Q: What does ML-r2SCAN give for Sn2Zn3Zr18Sb4 [P4mm]?
A: The E_form is -0.51 eV per atom.

Q: What does ML-r2SCAN+rVV10 give for CrAlO5 [P63/mmc]?
A: The E_form is -1.93 eV per atom.

Task: estimate the ML-r2SCAN result for Ba2CuRh4Y [R-3m].
Answer: E_form -0.31 eV per atom

Q: What does ML-r2SCAN give for RhZr6P2 [P-62m]?
A: The E_form is -0.95 eV per atom.